Neither calculated nor measured, every value below is a machine-learned model's estimate of what the named method would find. Some random noise has been added.

We report the surrogate HSE E<sub>bind</sub> for neutral defects (energy released on pairing) for Bi on As's site next to Mo on Al's site in zinc-blende AlAs (F-43m) as about 0.6 eV.
Estimated E_bind (neutral pair from neutral constituents, > 0 is attractive) for S on O's site next to interstitial Al in rhombohedral LaAlO3 (R-3c) (surrogate HSE): 0.52 eV.
Our surrogate r²SCAN estimate of the segregation energy per dopant atom for substitutional antimony on the Si site at the plane of contact between a-Tm0.7Al0.3O0.91N0.39 and SiGe3 (001) (remark: an idealized interface; a learned potential made the glass) is -1.32 eV.
With exchange and correlation described by surrogate HSE, the overall binding energy for a vacancy whose nearest neighbours include two P and one S in silicon-I (remark: all defects neutral) is 6.53 eV.
We consider fluorine at an interstitial site at the plane of contact between Ti5Ge3 and Ge (100) (remark: an idealized interface), for which the surrogate r²SCAN segregation energy (dopant energy at the best interface site minus that inside the semiconductor) is -1.5 eV.
Method: surrogate HSE; property: binding energy of the complex (positive if bound) for neutral defects; structure: As on O's site next to Ti on Al's site in rhombohedral LaAlO3 (R-3c); value: 3.8 eV.
Our surrogate r2SCAN+rVV10 estimate of the interfacial work of separation for a layer of TiN (001) on a substrate of TaN-terminated Ta2N (-12-11) (ε-Fe2N type) with a sheet density of 9.8e14 carbon atoms per cm² sandwiched between them (remark: this method has passed no lab check, and failed one on pairs that react) is 0.5 J/m2.
With exchange and correlation described by surrogate HSE, the binding energy Eb (neutral defects, isolated defects minus complex) for a Mo dopant on an In site complexed with a Sb dopant on a P site (Mo_In–Sb_P) in indium(III) phosphide (InP) is 0.1 eV.
